Values estimated by a neural network for possibly hypothetical materials

We ran ML-DFT-PBEsol on the (211) face of tetragonal Ca2BTe2 in I4/mmm and found that its surface energy σ is 0.3 J/m².
We ran ML-DFT (r2SCAN) on Sr3Y3Zn3P7 in C2/m and found that its directionally averaged lattice thermal conductivity κl at 300 K for a monoisotopic composition (Peierls–Boltzmann equation, r2SCAN) is 3.0 W m⁻¹ K⁻¹.
We ran ML-DFT (r2SCAN) on Si76Sb20Ge4 glass (remark: a learned potential made the glass) and found that its static dielectric constant ε0 is 17.
We ran ML-DFT (r2SCAN) on monoclinic Ba3Al4Cu2 in C2/m and found that its estimated band gap is 0.0 eV.
We ran ML-r²SCAN+rVV10 on monoclinic K4YbMg2U4Se13 in C2/m and found that its plasma frequency is 0.3 eV.
When the (01-18) face of rhombohedral Tm4Ta15Co9Si14 in R-3m is calculated with ML-RPBE, the energy of adsorption of CH3 (GGA-RPBE) is -0.1 eV.
We ran ML-r²SCAN+rVV10 on trigonal H27W4C24S3N2 in P3m1 and found that its ΔHf is -0.1 eV/atom.
We ran ML-r²SCAN+rVV10 with HSE06 band edges on P213 CoSi(111) on P4/nmm SnO(001) (remark: this method failed a lab check) and found that its Schottky barrier Φn is -0.1 eV.
We ran ML-DFT (r2SCAN) on the (201) face of orthorhombic NiSeO3 in Pnma and found that its E_vac − E_VBM is 6.3 eV.
We ran an ML model of a learned potential on Te92As8 glass and found that its density (d) is 5.8 g/cm³.
We ran ML-DFT (r2SCAN) on the (010) face of monoclinic Na3Zn4VS8 in P2/c and found that its E_vac − E_VBM is 5.4 eV.
When Sb in Au at 650 K is calculated with ML-DFT (r2SCAN), the free energy change per solute atom on segregation from the bulk to grain boundaries is -0.3 eV.
We ran ML-r²SCAN+rVV10 on monoclinic C4H8Br2O2Zn in P21/c and found that its hole effective mass mp* is 5 mₑ.
When the (110) face of orthorhombic Li7N2Br in Cmmm is calculated with ML-DFT (r2SCAN), the E_vac − E_VBM is 3.0 eV.
When CaSb7 in P21/c is calculated with ML-DFT (r2SCAN), the K0 is 30 GPa.
When the (11-20) face of hexagonal Sr2Pd2Si in P63/mcm is calculated with an ML model of the study of adsorption in HSE06+D4 (starting from r²SCAN+rVV10's structures), the E_ads(O) from HSE06+D4 is -1.9 eV.